Estimates, from a fitted model

For each compound: ML-estimated bulk modulus K [GPa]; ML-estimated volume per atom V₀ [Å³]
CdAl12Tm2Ge5C12, 140, 13.17
BiTe0.25Se0.75Br (space group P3m1, #156), 24, 31.1
Cs0.83Fe1.72Se1.92S0.08 (space group I4/mmm), 23, 26.3
NaBi0.97As0.03 (space group P4/mmm, #123), 26, 29.0
ZnK4Br2Cl4, 16, 29.7
MoZnH2O5 (space group C2/c, #15), 44, 11.70
Au2SrP2, 80, 20.1
Zr4Ho2N6C, 210, 12.58
B85Si15 (space group Im-3m, #229), 120, 10.04
Eu2MoO4F, 100, 14.29
Ru2CoGa, 230, 13.13
Ti0.4Sn0.6Co2O4, 170, 10.97
SiBi4PdS9, 40, 23.5
HgCdLi2BaO4, 74, 14.24
InZnHo, 69, 22.3
GaAuGe, 90, 18.45
Ba0.05Si2Mo0.95, 200, 13.84
Sn2Y2S7, 62, 22.1
La2Sc4O9, 160, 13.01
KAlMo2O8, 33, 15.67
SbMo2C, 190, 14.75
Mn6Tb3As7, 60, 20.5
Cu4InSb12, 62, 25.3
TiNbIrC, 260, 13.15
CaMnSb, 44, 25.5
GeTa6Se8, 100, 20.2
Zr3C2, 170, 15.40
Na0.08Li1.92CO3, 38, 9.89
Mo0.85Al0.15, 240, 15.37
MnEuS3, 66, 20.4
EuSO4, 76, 12.63
TiMgCO5, 110, 10.78